Neither calculated nor measured, every value below is a machine-learned model's estimate of what the named method would find. Some random noise has been added.

Checked the estimated HSE06 pair binding energy (energy of the isolated neutral defects minus that of the neutral pair) for a defect pair in anatase TiO2 with Se at a site normally held by O next to one Co atom in an interstitial position and got -0.4 eV.
Based on estimated HSE06, the association energy (energy released on pairing, with all species neutral) for the Y-on-Zr substitution paired with interstitial vanadium at nearest-neighbour distance in monoclinic ZrO2 is estimated at 4.73 eV.
Estimated HSE06 puts the neutral-pair binding energy (positive when the pair is more stable than its separate neutral parts) for interstitial Ti and one O atom in place of a host Se atom in adjacent positions in the zinc-blende ZnSe lattice at about 1.55 eV.
Property: neutral binding energy (referenced to the two isolated neutral defects, positive if pairing is favoured); system: BeO containing an interstitial Ni atom and a single H atom replacing O as nearest neighbours; estimated HSE06 value: 5.7 eV.
As for the nearest-neighbour pair of a single Sb atom replacing C and a single Mo interstitial in C, the binding energy (drop in energy from two distant neutral defects to one neutral pair) with estimated HSE06 comes out at 0.72 eV.
Estimated HSE06 puts the binding energy (cost of moving the two defects far apart, all species neutral) for the P_N substitutional defect with Hf at an interstitial site as its nearest neighbour in cubic BN at about 0.6 eV.
With the estimated HSE06 functional, the defect-pair binding energy for the nearest-neighbour configuration of an added B atom on top of the layer and substitutional As on the Mo site in monolayer MoSe2 (remark: all defects neutral) works out to about 3.4 eV.
The binding energy (drop in energy from two distant neutral defects to one neutral pair) obtained with estimated HSE06 for a single Te vacancy in zinc-blende CdTe after capturing Zn at an interstitial site is 1.6 eV.
The value we adopt for the estimated HSE06 pair stabilization energy (energy saved by combining two neutral defects into a neutral complex) of F on the As sublattice in the first coordination shell of substitutional Sb on the In site in In0.5Ga0.5As, with In and Ga in alternate (001) planes (the real alloy is mostly random) is about 1.12 eV.
The estimated HSE06 functional places the binding energy (drop in energy from two distant neutral defects to one neutral pair) for an extra Na atom between lattice sites trapped at a vacancy on the O sublattice in hexagonal La2O3 at 1.8 eV.
Applied to S occupying one C site adjacent to substitutional Mn on the C site in diamond, estimated HSE06 gives the neutral binding energy (referenced to the two isolated neutral defects, positive if pairing is favoured) as 5.2 eV.
The short answer is that the estimated HSE06 defect-pair binding energy for Bi on the C sublattice and a single Co interstitial on neighbouring sites in SiC (P63mc) (remark: all defects neutral) is about -0.3 eV.
With exchange and correlation described by estimated HSE06, the pair binding energy (energy of the isolated neutral defects minus that of the neutral pair) for the first-neighbour pair formed by the Co_Sr substitutional defect and P substituting for O in tetragonal SrTiO3 is 3.5 eV.
At the estimated HSE06 level, the neutral-pair binding energy for the Sn_Mo substitutional defect immediately neighbouring a single Zr adatom in monolayer MoS2 is about 2.0 eV.
When a single Mn interstitial paired with an interstitial Zr atom at nearest-neighbour distance in bixbyite Sc2O3 (remark: all defects neutral) is treated with estimated HSE06, the pairwise binding energy is 0.9 eV.
Q: What is the estimated HSE06 binding energy (separated minus paired, all defects neutral) for one Pt atom adsorbed on the sheet as a nearest neighbour of an adsorbed Al atom in monolayer MoSe2? A: 2.2 eV.
Note on H at an interstitial site next to F at a site normally held by O in HfZrO4: binding energy (drop in energy from two distant neutral defects to one neutral pair) with estimated HSE06 is 0.6 eV.
